Sr₄CaTa₃O₁₂ in Im3̄m, cubic; ML-r2SCAN meta-GGA; shear elastic modulus: 81 GPa